Crystal & Symmetry & Theory & r2SCAN electronic dielectric constant \\
\hline
O8SnZr3 & Pmmm & ML-r²SCAN & 4.66 \\